Rough figures, taken from calculations and perturbed at random

Task: estimate the approximate DFT-HSE06 result for a substitutional Mo impurity at the W site adjacent to a substitutional Cl impurity at the Se site in 2H-tungsten(IV) selenide [P6_3/mmc].
Answer: pair binding energy ((Cl_Se–Mo_W)⁰ formed from Cl_Se⁰ + Mo_W⁰, positive means attraction) 0.11 eV

Task: estimate the approximate DFT-HSE06 result for a substitutional F impurity at the O site adjacent to a substitutional B impurity at the Si site in sinoite (disilicon dinitride oxide).
Answer: pair binding energy (Fermi energy at the valence band edge, positive means attraction) 2.08 eV

Task: estimate the approximate DFT-HSE06 result for a substitutional Y impurity at the Hf site adjacent to a substitutional Ta impurity at the Hf site in ordered Hf0.5Zr0.5O2 [Pc] (alloy in an ordered configuration).
Answer: pair binding energy (neutral defects, positive means attraction) 4.54 eV

Q: What does approximate DFT-HSE06 give for P at a substitutional site adjacent to Al at a substitutional site in carbon (C) [Fd-3m]?
A: The pair binding energy ((Al_C–P_C)⁺² formed from Al_C⁺¹ + P_C⁺¹, positive means attraction) is -0.62 eV.

Task: estimate the approximate DFT-HSE06 result for a substitutional Mg impurity at the B site adjacent to antisite B on the N sublattice in h-boron nitride.
Answer: pair binding energy ((B_N–Mg_B)⁺¹ formed from B_N⁰ + Mg_B⁺¹, positive means attraction) 4.9 eV

Q: What does approximate DFT-HSE06 give for Ga on Si's site next to a vacancy of Si in 4H-SiC [P63mc] (remark: Ga_Si–v_Si can rearrange into a lower defect; v_Si can rearrange into a lower defect)?
A: The pair binding energy ((Ga_Si–V_Si)⁻² formed from Ga_Si⁻¹ + V_Si⁻¹, positive means attraction) is -0.39 eV.

Q: What does approximate DFT-HSE06 give for the H interstitial adjacent to a substitutional Si impurity at the As site in zincblende gallium monoarsenide [F-43m]?
A: The pair binding energy ((Si_As–H_i)⁰ formed from Si_As⁻¹ + H_i⁺¹, positive means attraction) is 0.75 eV.

Task: estimate the approximate DFT-HSE06 result for O on P's site next to O on P's site in zinc-blende GaP [F-43m].
Answer: pair binding energy ((O_P–O_P)⁺² formed from O_P⁺¹ + O_P⁺¹, positive means attraction) -0.14 eV

Task: estimate the approximate DFT-HSE06 result for Ti on Hf's site next to Y on Hf's site in HfO2 [Pca21].
Answer: pair binding energy (neutral defects, positive means attraction) 0.49 eV

Q: What does approximate DFT-HSE06 give for a substitutional As impurity at the Te site adjacent to a substitutional As impurity at the Te site in sphalerite-type cadmium(II) telluride (remark: a lower state of As_Te–As_Te(-1) may be missing)?
A: The pair binding energy ((As_Te–As_Te)⁻¹ formed from As_Te⁻¹ + As_Te⁰, positive means attraction) is 0.07 eV.

Q: What does approximate DFT-HSE06 give for a substitutional N impurity at the O site adjacent to a substitutional Al impurity at the Zr site in monoclinic zirconium oxide?
A: The pair binding energy ((Al_Zr–N_O)⁻² formed from Al_Zr⁻¹ + N_O⁻¹, positive means attraction) is -0.56 eV.

Q: What does approximate DFT-HSE06 give for Mg on Sc's site next to Si on Sc's site in cubic Sc2O3 [Ia-3] (remark: the host may rearrange around Mg_Sc(+1))?
A: The pair binding energy ((Mg_Sc–Si_Sc)⁺² formed from Mg_Sc⁺¹ + Si_Sc⁺¹, positive means attraction) is 0.92 eV.

Task: estimate the approximate DFT-HSE06 result for a substitutional F impurity at the O site adjacent to a substitutional F impurity at the O site in tetragonal rutile tin(IV) oxide.
Answer: pair binding energy ((F_O–F_O)⁺² formed from F_O⁺¹ + F_O⁺¹, positive means attraction) -0.14 eV

Q: What does approximate DFT-HSE06 give for a vacancy on the Al sublattice adjacent to a substitutional O impurity at the N site in w-aluminium nitride (remark: v_Al can rearrange into a lower defect)?
A: The pair binding energy (Fermi energy at the valence band edge, positive means attraction) is 0.33 eV.

Q: What does approximate DFT-HSE06 give for the N interstitial adjacent to N at a substitutional site in diamond cubic elemental silicon?
A: The pair binding energy ((N_Si–N_i)⁰ formed from N_Si⁰ + N_i⁰, positive means attraction) is 2.12 eV.

Task: estimate the approximate DFT-HSE06 result for the H interstitial adjacent to a substitutional N impurity at the O site in A-lanthanum(III) oxide (remark: N_O–H_i(+5) may not be converged; N_O(+4) may not be converged).
Answer: pair binding energy ((N_O–H_i)⁺⁵ formed from N_O⁺⁴ + H_i⁺¹, positive means attraction) -0.4 eV